Machine-learning estimates, not calculations

Ag3AsS3(11-20)/tetragonal GeO2(110) interface by ML-estimated r2SCAN+rVV10 → work of interfacial separation 0.75 J/m2
TbZn(110)/tetragonal MoO2(001) interface by ML-estimated r2SCAN+rVV10 → work of interfacial separation 2.88 J/m2
ScAlN2(110) [wurtzite (10-10)]/RbSmSe2(10-11) interface by ML-estimated r2SCAN+rVV10 → work of interfacial separation 0.82 J/m2
ScAs(100)/hexagonal Co(10-11) interface by ML-estimated r2SCAN+rVV10 → work of interfacial separation 2.41 J/m2
Cmce Ga(001) on Fm-3m InTe(100) by ML-estimated r2SCAN+rVV10 → work of interfacial separation 0.74 J/m2
BaH2(001)/KNdTe2(0001) interface by ML-estimated r2SCAN+rVV10 → work of interfacial separation 0.35 J/m2
Cu3Ge(001)/WO3(001) interface by ML-estimated r2SCAN+rVV10 (remark: this method failed a lab check: work of separation) → work of interfacial separation 0.71 J/m2
NbTe4(111)/Nb(110) interface by ML-estimated r2SCAN+rVV10 → work of interfacial separation 2.56 J/m2
LaSn3(100)/Ho2O2Se(0001) interface by ML-estimated r2SCAN+rVV10 (remark: this method failed a lab check: work of separation) → work of interfacial separation 1 J/m2
Cmcm Zr3AlN(010) on P3121 BeF2(10-11) by ML-estimated r2SCAN+rVV10 (remark: this method failed a lab check: work of separation) → work of interfacial separation 1.29 J/m2
PrPt2(100)/ZrOS(100) interface by ML-estimated r2SCAN+rVV10 (remark: this method failed a lab check: work of separation) → work of interfacial separation 3.09 J/m2
Pnma GeS(100) on I4/mmm RbAgO(110) by ML-estimated r2SCAN+rVV10 → work of interfacial separation 0.39 J/m2
trigonal SiO2(10-11)/NaHF2(01-12) interface by ML-estimated r2SCAN+rVV10 → work of interfacial separation 1.72 J/m2
P3121 BaZnO2(10-12) on P42/ncm AuBr(001) by ML-estimated r2SCAN+rVV10 → work of interfacial separation 0.38 J/m2
Ni3C(10-14)/In(001) interface by ML-estimated r2SCAN+rVV10 → work of interfacial separation 3.12 J/m2
Sc2Se3(001)/InAs(110) interface by ML-estimated r2SCAN+rVV10 → work of interfacial separation 0.47 J/m2